Estimated by a model fitted to DFT

## polar orthorhombic HfO2, single W atom replacing Hf in the first coordination shell of one Nb atom in place of a host Hf atom
ML-HSE06 results
fixed-charge binding energy (q = -3): 0.14 eV